Surrogate-model predictions

1. α-Al2O3, F interstitial immediately neighbouring substitutional P on the O site: ML-predicted HSE06 binding energy for P_O(-1) + F_i(-1) → P_O–F_i(-2) 0.09 eV
2. zinc-blende CdTe (F-43m), Ag on Cd's site next to As on Cd's site: surrogate HSE06 binding energy of the complex formed via Ag_Cd(-1) + As_Cd(+1) → Ag_Cd–As_Cd(0) 0.39 eV
3. 4H-SiC, extra Cu atom between lattice sites and B on the C sublattice side by side: ML-predicted HSE06 neutral-state association energy 3.32 eV
4. polar orthorhombic HfO2, Be substituting for Hf adjacent to the Mo_Hf substitutional defect: ML-HSE06 (remark: shallow levels aren't counted) transition level above valence band (+2/0) 1.06 eV
5. silicon, Co atom at an interstitial site beside P on the Si site: estimated HSE06 complex binding energy, P_Si(+1) + Co_i(+1) → P_Si–Co_i(+2) -0.53 eV
6. beta-Ga2O3 (C2/m), C_O-Sr_Ga pair: ML-HSE06 E_B (neutral) 2 eV
7. α-quartz SiO2, nearest-neighbor pair of a Na interstitial and Te substituting for O: ML-estimated HSE06 (remark: shallow levels aren't counted) transition level for +1/-1 relative to the VBM 6.06 eV
8. orthorhombic YF3, Co in interstitial configuration [+1]: surrogate r2SCAN kinetic barrier to long-range diffusion 1.36 eV